Estimates from a network trained on simulations for known or invented materials (not first-principles results)

Calculations on glassy Sb0.6Se0.31Si0.09 with ML-HSE (remark: a learned potential made the glass) yield a predicted electronic gap not counting tail states of 1.38 eV.